Output of a DFT surrogate for possibly hypothetical materials (not calculations):

TiAl(101) on a ZrO2-terminated BaZrO3(001) substrate; ML-r2SCAN+rVV10 (remark: this method failed a lab check); ideal work of separation: 1.43 J/m²
Ag2BeThS4 (space group I-4), Vac_Ag, under the most favorable growth conditions for the defect; ML-r2SCAN with HSE06 band edges (remark: further charges may be stable); defect formation energy with E_F halfway between the VBM and CBM: -0.19 eV
single-layer MoS2 contacted by TiC(100); ML-r2SCAN+rVV10 with HSE06 band edges (remark: this method failed a lab check); barrier height Φ_Bn: 0.49 eV
Ca5Rh2Ge (space group I4/mcm); ML-r2SCAN; plasma frequency: 2.23 eV
La2Si2O7 (space group C2/m), Mg on La's site; ML-r2SCAN with HSE06 band edges (remark: further charges may be stable); trap level E_t − E_v (0/-1): 1.59 eV
Li6Sc2GeTeS7 (space group P212121); ML-r2SCAN; shear modulus of elasticity: 22.4 GPa
amorphous Hf65Nb16Si11Al8 oxide; ML-r2SCAN+rVV10 (remark: a learned potential made the glass); mass density: 7.39 g/cm3
MgNiRh2 (space group I-4m2); ML-r2SCAN; E_form: -0.15 eV atom⁻¹
SrCaYNbO6(1-11) (space group P-1); ML-r2SCAN; surface energy per unit area: 1.19 J/m²
V6Au2C3 (space group P-3m1); ML-r2SCAN; E_form: -0.48 eV atom⁻¹
amorphous 37Al2O3-57.5HfO2-5.5ZrO2 (mol%); ML-r2SCAN with HSE06's shift (remark: a learned potential made the glass; this method failed a lab check); predicted Tauc optical gap: 5.68 eV
Ba6YLuNb4O18 (space group P4/mmm); ML-r2SCAN; predicted energy band gap: 0.00 eV
Ga2Si2O7 (space group C2/c); ML-r2SCAN+rVV10; isotope-pure κ_ph at T = 300 K, averaged over directions (BTE, r2SCAN): 12.8 W/mK
Ba4In3Ag3 (space group P21/m), (10-3) surface; an ML model of the study of adsorption in HSE06+D4 (starting from r2SCAN's structures); N* adsorption energy ΔE_ads (hybrid DFT, HSE06+D4): -0.38 eV
Lu3Zn on top of amorphous ZrO2, with 4.5 O/nm² at the interface; ML-r2SCAN (remark: a learned potential made the glass; this method failed a lab check); eWF: 3.49 eV
amorphous 46.5SiO2-34.6ZrO2-8.1Ta2O5-10.8CaO (mol%); ML-r2SCAN (remark: a learned potential made the glass); static relative permittivity: 10.9